LiZnTiF7 (space group R3), (11-20) surface, from the bulk band edges by ML-HSE06 => ionisation energy 11.4 eV